Approximate values: calculated results with some random noise added.

For the diamond (110)–TiGa$_3$ interface (remark: this method failed its lab check), the approximate r2SCAN with HSE06 band edges Φ$_{Bp}$ is about 0.3 eV.
With the approximate r2SCAN with HSE06 band edges functional, the Φ$_{Bp}$ for the Si (110)–Sc$_5$Si$_3$ interface, with Sb segregated at the interface (remark: this method failed its lab check) works out to 0.99 eV.
Entry for the GaN (10$\bar{1}$0)–HfIr$_3$ interface (remark: this method failed its lab check): approximate r2SCAN with HSE06 band edges Φ$_{Bp}$ = 2.08 eV.
For reference, the approximate r2SCAN with HSE06 band edges Φ$_{Bp}$ for VIr3 on SiGe(110) (remark: this method failed its lab check) is about -0.08 eV.
Next is TiB2 on α-Ga2O3(0001) (remark: this method failed its lab check), where approximate r2SCAN with HSE06 band edges puts the Φ$_{Bp}$ at 5.46 eV.
In the approximate r2SCAN+rVV10 with HSE06 band edges description of the TaC (100)/single-layer GeS contact (remark: this method failed a lab check: a barrier's change between two contacts, against spectra), the Φ$_{Bp}$ is 1.57 eV.
The Φ$_{Bp}$ for AuZn on GaN(000-1) (remark: this method failed its lab check), according to approximate r2SCAN with HSE06 band edges, is about 1.6 eV.
The Φ$_{Bp}$ for body-centered cubic Nb (100) on cubic GeTe (100) (remark: this method failed a lab check: a barrier's change between two metals on one substrate), according to approximate r2SCAN+rVV10 with HSE06 band edges, is -0.30 eV.
Approximate r2SCAN with HSE06 band edges | the AlGaN$_2$ (0001)–Co interface (remark: this method failed its lab check) | Φ$_{Bp}$ | 2.47 eV
If approximate r2SCAN with HSE06 band edges is used for the 6H-SiC (0001)–TiSb interface (remark: this method failed its lab check), the resulting Φ$_{Bp}$ is about 1.84 eV.
